compound  symmetry  system  functional  remark  result
monoclinic TlHgAlCl4  C2/m, monoclinic  -  ML-r2SCAN+rVV10  -  effective hole mass 1.5 m_e
rhombohedral ordered Hf1.5Ti1.5As2N2(0001) surface  R-3m, rhombohedral  -  ML-r²SCAN  -  work function φ 5.5 eV
hexagonal Zr  P6/mmm, hexagonal  isolated Ca impurity  ML-r²SCAN  -  enthalpy of solution from the pure element 1.0 eV
cubic Pb6SiO8  F-43m, cubic  neutral oxygen vacancy, O-rich  ML-r²SCAN  -  formation enthalpy 3.5 eV
amorphous SiO2/HfO2 with an oxide layer of 75% Ga and 25% Pb  -  -  ML-r²SCAN  a learned potential made the glass; this method failed a lab check; the HfO2 is largely crystalline  threshold voltage shift -0.27 V
orthorhombic Mo2Sn  Pbcn, orthorhombic  -  ML-r²SCAN  -  plasma energy 3.4 eV
amorphous N72Ga28 at 2.861 g/cm³  -  -  ML-r²SCAN  a learned potential made the glass  dielectric constant κ (static) 13
amorphous Si47As27Te7Se19  -  -  ML-r2SCAN+D3  a learned potential made the glass  formation energy per atom -0.1 eV atom⁻¹
tetragonal Mn6Fe(102) surface  I4/mmm, tetragonal  -  ML-r²SCAN  -  E_ads of CO (r2SCAN) -2.0 eV
hexagonal AlTaWO7  P63mc, hexagonal  oxygen self-interstitial, under the most favorable growth conditions for the defect  ML-r2SCAN with HSE06 band edges  further charges may be stable  formation energy (EF = Eg/2) 2.5 eV
trigonal NdAlTeO6  P-31c, trigonal  -  ML-r²SCAN  -  shear modulus of elasticity 74 GPa
tetragonal KNa2PO4  I-42m, tetragonal  -  ML-HSE  -  estimated E_gap 6.2 eV